A fitted model's guesses (not calculations).

When As replacing Se in RbAgSe₄ [P2₁2₁2₁, no. 19] is calculated with ML-HSE06 (remark: further charges may be stable), the transition level above valence band (+1/0) is 0.45 eV.
When a Pmn2₁ Cu₂CdGeS₄(110)/Fd3̄m Si(100) junction, lattice match 2 is calculated with ML-r²SCAN+rVV10 (remark: this method failed a lab check), the work of separation is 1.09 J/m².
We ran ML-r²SCAN on a (103) slab of Ti₂MnBe [P4/mmm, no. 123] and found that its work function is 4.11 eV.
When Sc7Ti7In6N4 [P1] is calculated with ML-r²SCAN, the bulk modulus is 107 GPa.
We ran ML-r²SCAN+rVV10 with HSE06 band edges on Cmcm Ta3N5(110) on F-43m BN(110) and found that its valence offset (film less substrate) is 0.43 eV.
We ran ML-r²SCAN on Mn₅SiMoO₁₄ [R32, no. 155] (calculated at 300 K) and found that its isotopically pure lattice thermal conductivity is 9.4 W/(m K).
We ran ML-r²SCAN+rVV10 on monolayer SnS2 on Os(0001) and found that its unrelaxed work of separation is 5.95 J/m².
When Pd(001) on top of MgWO₄(1̄11) is calculated with ML-r²SCAN+rVV10 (remark: this method failed a lab check), the work of separation is 0.94 J/m².
We ran ML-DD-RSH-CAM on a vacant O site in Sc₂ZnTiO₆ [P2₁/c, no. 14] (remark: further charges may be stable) and found that its transition level above valence band (+1/0) is 4.23 eV.
When a Fm3̄m Ir(111)/P3̄1c Ti₃O(0001) junction is calculated with ML-r²SCAN+rVV10 (remark: this method failed a lab check), the work of separation is 6.74 J/m².
We ran ML-HSE06 + SOC on Zn₀.₀₆₂₅Cd₀.₃₁₂₅Mg₀.₆₂₅S/In₀.₀₆₂₅Al₀.₉₃₇₅As₀.₁₈₇₅P₀.₈₁₂₅, pseudomorphic on ZnSe₀.₇₅Te₀.₂₅(110) (remark: this method failed a lab check) and found that its electron barrier from the first layer into the second is 0.04 eV.
We ran ML-r²SCAN+rVV10 on NiAl(110) on top of CoSi(001) (remark: this method failed a lab check) and found that its work of separation is 3.13 J/m².